Estimates, from a fitted model

Columns: ML-estimated lattice constant c [Å]; ML-estimated heat conductivity [W/(m K)]; ML-estimated volume per atom [Å³]; ML-estimated θ_D [K]; ML-estimated enthalpy of formation [eV/atom]
FeO6Ta3 (P6322) | 9.65 3.29 11.43 398 -2.5